Estimates for ideal, clean interfaces

| Formula | Theory | Remark | Work per unit area to separate the interface into two free surfaces [J/m2] |
|---|---|---|---|
| VRh3 (111) [Pm-3m]/sodium iodide (100) [Fm-3m] | ML-estimated r²SCAN+rVV10 | this method failed a lab check: work of separation | 0.7 |